Surrogate-model predictions

When Ho (10-10) covered by MoC (10-10) is calculated with ML-predicted r²SCAN+rVV10, the work of separation is 4.37 J/m².

When Pm-3m FeNi3(111) on P63mc CuI(0001)B is calculated with ML-predicted r²SCAN+rVV10 (remark: this method failed a lab check: work of separation), the work of separation is 1.43 J/m².

When VIr3 (111) covered by Hf (0001) is calculated with ML-predicted r²SCAN+rVV10, the work of separation is 5.65 J/m².

When rhombohedral Ga2O3 (0001) covered by c-BN (100) is calculated with ML-predicted r²SCAN+rVV10, the work of separation is 2.9 J/m².

When RbNdS2 (10-11) covered by ScRh3 (110) is calculated with ML-predicted r²SCAN+rVV10 (remark: this method failed a lab check: work of separation), the work of separation is 1.2 J/m².

We ran ML-predicted r²SCAN+rVV10 on Nb2Se3 (10-1) covered by SrNbO3 (100) and found that its work of separation is 1.33 J/m².

When Mo3Te4 (10-11) covered by HgIn (01-12) is calculated with ML-predicted r²SCAN+rVV10, the work of separation is 0.85 J/m².

We ran ML-predicted r²SCAN+rVV10 on LaRu2 (110) covered by TiC (100) and found that its work of separation is 3.1 J/m².

We ran ML-predicted r²SCAN+rVV10 on TiAl(101) on TaSi2(10−11) (C40 structure) (remark: this method has passed no lab check, and failed one on pairs that react) and found that its work of separation is 3.38 J/m².

We ran ML-predicted r²SCAN+rVV10 on a CuZn (110)/MgTiO3 (0001) stack (remark: this method failed a lab check: a work of adhesion's change between two substrates) and found that its work of separation is 0.77 J/m².

When I4/mcm Zr2Ni(110) on Fm-3m Rb2Te(111) is calculated with ML-predicted r²SCAN+rVV10 (remark: this method failed a lab check: work of separation), the work of separation is 0.67 J/m².

When Cr3C2 (001) covered by Co2MnGa (110) is calculated with ML-predicted r²SCAN+rVV10, the work of separation is 4.6 J/m².

When SrN6 (011) covered by NiSi (001) is calculated with ML-predicted r²SCAN+rVV10 (remark: this method failed a lab check: work of separation), the work of separation is 0.67 J/m².

When SrCuAs (10-10) covered by HfGe2 (001) is calculated with ML-predicted r²SCAN+rVV10 (remark: this method failed a lab check: work of separation), the work of separation is 1.34 J/m².

We ran ML-predicted r²SCAN+rVV10 on Cs2PbCl6 (110) covered by Nb5Ge3 (110) (remark: this method failed a lab check: work of separation) and found that its work of separation is 2.25 J/m².

We ran ML-predicted r²SCAN+rVV10 on SiO2 (001) [I-42d] covered by Nd2O2Se (0001) and found that its work of separation is 2.27 J/m².